In place of calculations or measurements, all entries below give a machine-learned model's estimate of what the named method would yield. Some random noise has been added.

Question: For the 1NN complex of a substitutional Ge atom with substitutional Nb in silicon, what is the pair dissociation energy (energy needed to split the neutral pair into isolated neutral defects) in surrogate HSE06? Answer: 0.2 eV.
In this work, the capture energy (drop in energy on adding one neutral interstitial to the neutral cluster) for the defect in germanium made by adding a single Co interstitial to a single Al2V defect at the surrogate HSE06 level is 2.6 eV.
Estimated neutral-pair binding energy for the first-neighbour pair formed by an extra S atom between lattice sites and a single Fe interstitial in SiGe (surrogate HSE06): 1.3 eV.
Within the surrogate HSE06 approximation, the pairwise binding energy for interstitial Mn in the first coordination shell of the Zr-on-Ge substitution in germanium (remark: all defects neutral) takes the value about 2.15 eV.
Property: binding energy (drop in energy from two distant neutral defects to one neutral pair); system: Ge (Fd-3m) containing one Mn atom in an interstitial position and the Cl_i defect as nearest neighbours; surrogate HSE06 value: 0.3 eV.
Note on the defect in silicon made by adding the Nb interstitial to a complex of one vacancy and one Ge on adjoining lattice sites: capture energy (drop in energy on adding one neutral interstitial to the neutral cluster) with surrogate HSE06 is 3.1 eV.
For the binding energy (cost of moving the two defects far apart, all species neutral) of the first-neighbour pair formed by Zn at a site normally held by Si and the Sr_Si substitutional defect in SiGe, ordered as zinc blende (the real alloy is random), surrogate HSE06 yields about 1.0 eV.
